{"formula": "Ag1 In3 P2 Te2", "sg": "P-4m2", "xc": "ML-r2SCAN+rVV10", "Debye temperature of the mean phonon frequency [K]": 291}
{"formula": "C4 Ti1 W3", "sg": "Pm-3m", "xc": "ML-DFT (r2SCAN)", "Debye temperature of the mean phonon frequency [K]": 731}
{"formula": "Ag9 Hf2", "sg": "Pnma", "xc": "ML-DFT (r2SCAN)", "Debye temperature of the mean phonon frequency [K]": 206}
{"formula": "Ca3 N1 Sb1", "sg": "P63/mmc", "xc": "ML-r2SCAN+rVV10", "Debye temperature of the mean phonon frequency [K]": 420}
{"formula": "In3Ag3BAuSe3S5", "sg": "P1", "xc": "ML-DFT (r2SCAN)", "Debye temperature of the mean phonon frequency [K]": 354}
{"formula": "F3 H3 Ra2 Sr1", "sg": "R3m", "xc": "ML-DFT (r2SCAN)", "Debye temperature of the mean phonon frequency [K]": 709}
{"formula": "Ag1 Cu2 S4 Ta1", "sg": "P-42m", "xc": "ML-DFT (r2SCAN)", "Debye temperature of the mean phonon frequency [K]": 383}
{"formula": "In3 O2 Sc9", "sg": "P-3m1", "xc": "ML-DFT (r2SCAN)", "Debye temperature of the mean phonon frequency [K]": 380}